Surrogate-model predictions for known or invented materials:

Ca2P3 (P2_1/c, no. 14) by ML-r2SCAN+rVV10 => average electron effective mass 0.8 m_0
Cs3ScSb2 (Ibam) by ML-r2SCAN+rVV10 => average electron effective mass 0.8 m_0